{"compound": "Rb₃B₂MgF₉", "space_group": "P3̄m1, No. 164", "method": "ML-r²SCAN", "hole mass (in the ab plane) [m_e]": 11.0}
{"compound": "paraelectric barium monoaluminate", "method": "ML-r²SCAN", "hole mass (in the ab plane) [m_e]": 7.2}
{"compound": "CrGeSbO₆", "space_group": "P3̄1c, No. 163", "method": "ML-r2SCAN+U", "hole mass (in the ab plane) [m_e]": 8.7}
{"compound": "Sc2TiVO6", "space_group": "R3", "method": "ML-r2SCAN+U", "hole mass (in the ab plane) [m_e]": 10.5}
{"compound": "ordered Rb₀.₅Na₀.₅Br", "space_group": "R3̄m, No. 166", "method": "ML-r2SCAN+rVV10", "hole mass (in the ab plane) [m_e]": 2.84}
{"compound": "MgSc₁₆Ge₂₁S₂₅", "space_group": "R3̄, No. 148", "method": "ML-r²SCAN", "hole mass (in the ab plane) [m_e]": 0.60}
{"compound": "Pb₃Sb₂Te₂Se₄", "space_group": "R3̄m, No. 166", "method": "ML-r2SCAN+rVV10", "hole mass (in the ab plane) [m_e]": 0.165}
{"compound": "Rb₂Ca₄AtIO₁₂", "space_group": "R3̄, No. 148", "method": "ML-r²SCAN", "hole mass (in the ab plane) [m_e]": 5.6}
{"compound": "Li₃NaCu₂H₆", "space_group": "P3̄m1, No. 164", "method": "ML-r²SCAN", "hole mass (in the ab plane) [m_e]": 0.82}
{"compound": "SrGe(AlO₃)₂", "space_group": "R3̄, No. 148", "method": "ML-r²SCAN", "hole mass (in the ab plane) [m_e]": 2.89}
{"compound": "antimony sulfochloride (SbSCl)", "space_group": "P4/nmm, No. 129", "method": "ML-r2SCAN+rVV10", "hole mass (in the ab plane) [m_e]": 0.42}
{"compound": "ordered Hf₀.₇₅Ti₀.₂₅O₂", "space_group": "I4̄2m, No. 121", "method": "ML-r²SCAN", "hole mass (in the ab plane) [m_e]": 1.94}
{"compound": "RbLi₆TaO₆", "space_group": "R3̄m, No. 166", "method": "ML-r²SCAN", "hole mass (in the ab plane) [m_e]": 1.60}
{"compound": "NaBa₂LaSe₄", "space_group": "I4/mmm, No. 139", "method": "ML-r2SCAN+rVV10", "hole mass (in the ab plane) [m_e]": 1.04}
{"compound": "CsAgNiBr₄", "space_group": "I4̄, No. 82", "method": "ML-r2SCAN+U+rVV10", "hole mass (in the ab plane) [m_e]": 2.69}
{"compound": "Sr₅Ho₈Zn₄O₂₁", "space_group": "I4/m, No. 87", "method": "ML-r²SCAN", "hole mass (in the ab plane) [m_e]": 3.5}
{"compound": "KCs₂SbCl₆", "space_group": "R3, No. 146", "method": "ML-r2SCAN+rVV10", "hole mass (in the ab plane) [m_e]": 9.7}
{"compound": "ZnTl₂Te₄", "space_group": "I4̄2m, No. 121", "method": "ML-r2SCAN+rVV10", "hole mass (in the ab plane) [m_e]": 0.40}
{"compound": "K2CLaCl6", "space_group": "I4/mmm", "method": "ML-r2SCAN+rVV10", "hole mass (in the ab plane) [m_e]": 3.9}
{"compound": "Ba₂TiGeO₆", "space_group": "I4/mmm, No. 139", "method": "ML-r2SCAN+U", "hole mass (in the ab plane) [m_e]": 1.64}
{"compound": "Y₆NiGe₂S₁₄", "space_group": "P3, No. 143", "method": "ML-r²SCAN", "hole mass (in the ab plane) [m_e]": 4.3}
{"compound": "Hg3O2(SO4)", "space_group": "P31", "method": "ML-r²SCAN", "hole mass (in the ab plane) [m_e]": 2.88}
{"compound": "Pb5Zr3Ti2O15", "space_group": "R3m", "method": "ML-r²SCAN", "hole mass (in the ab plane) [m_e]": 0.82}
{"compound": "ZnNi₅TeMo₄O₁₈", "space_group": "R3, No. 146", "method": "ML-r2SCAN+U", "hole mass (in the ab plane) [m_e]": 11.4}